# Machine-learning estimates (not simulated directly)

We ran ML-r2SCAN+rVV10 on P63/mmc Ti(10-11) on P-3m1 Ag2BaS2(0001) (remark: this method failed a lab check) and found that its work of separation is 2.5 J/m2.
When Hg2Se9ZnZr3 in #11 is calculated with ML-DFT-r2SCAN, the E_f is -1.1 eV atom⁻¹.
When the (211) surface of Pd3Cu5 in Im-3m is calculated with ML-DFT-r2SCAN, the WF is 4.7 eV.
We ran ML-r2SCAN with HSE06 band edges on a film of NbB2 on Si(100), with H segregated at the interface (remark: this method failed a lab check) and found that its Schottky barrier Φn is 0.4 eV.
When As5Se8 in #216 is calculated with ML-DFT-r2SCAN, the plasma frequency ωp is 1.5 eV.
When the point defect v_{V} in NpO5V in #14 is calculated with ML-r2SCAN with HSE06 band edges (remark: further charges may be stable), the (0/-) charge transition level above the VBM is 1.5 eV.
We ran ML-r2SCAN+rVV10 with HSE06 band edges on Bi(0001) on a SiO2(001) [P4_12_12] substrate (remark: this method failed a lab check) and found that its Schottky barrier Φn is 3.2 eV.
We ran ML-DFT-HSE06 on Mg on In's site in In2AsP in R3m (remark: further charges may be stable) and found that its (0/-) charge transition level above the VBM is 0.0 eV.
We ran ML-r2SCAN+rVV10 on C8H12F6N4O6S2Zn in P-1 and found that its mh is 14 mₑ.
We ran ML-DFT-r2SCAN on a single Al ↔ Fe site swap in Al5Fe2Ta in #139 (charge: 0) and found that its formation energy of a pair of neighbouring anti-site defects is 0.9 eV.
When In2N4U in #227 is calculated with an ML model of an optimally tuned hybrid with spin-orbit coupling, the predicted electronic band gap is 2.1 eV.
We ran ML-DFT-r2SCAN on NbCoB3 in Cmcm and found that its E_f is -0.6 eV atom⁻¹.
When As2BeCa3CdS2 in #166 is calculated with ML-r2SCAN+rVV10, the E_f is -1.5 eV atom⁻¹.
When Fe2NiSe4(001) surface in #12 is calculated with ML-DFT-r2SCAN, the surface energy σ is 0.3 J/m2.
We ran ML-r2SCAN+rVV10 on F6GaLiSr in #163 and found that its mh is 21 mₑ.
We ran ML-DFT-r2SCAN on AuPd2Sr in #166 and found that its E_f is -0.6 eV atom⁻¹.
When Ti on Ta's site in Zn2TaN3 in Cmc21 is calculated with ML-DD-RSH-CAM (remark: further charges may be stable), the (0/-) charge transition level above the VBM is 0.8 eV.
When Co2O14Sn2Sr3Tc2(11-1) surface in #2 is calculated with ML-DFT-r2SCAN, the VBM depth below vacuum is 4.2 eV.
We ran ML-HSE06 + spin-orbit coupling on the AlxGa1−xN (x = 0.75)–InxAl1−xN (x = 0.0625) heterointerface grown on AlN(0001) (remark: this method failed a lab check) and found that its valence-band offset (first layer minus the second layer) is 0.0 eV.
We ran ML-r2SCAN+U on B2MoO6 in #13 and found that its mh is 4 mₑ.
We ran ML-HSE06 + spin-orbit coupling on the InxGa1−xAs (x = 0.8125)–InxGa1−xAs (x = 0.875) heterointerface grown on AlSb(001) (remark: this method failed a lab check) and found that its conduction-band offset (second layer minus the first layer) is 0.0 eV.
We ran ML-r2SCAN+rVV10 on AgF15Na2S2Se in #62 and found that its predicted electronic band gap is 3.7 eV.
We ran ML-r2SCAN+U and HSE06 on CuMo2NiO8 in #148 and found that its static dielectric constant κ is 9.
We ran ML-r2SCAN+U on B6Mn4O12Te in #217 and found that its G-modulus is 75 GPa.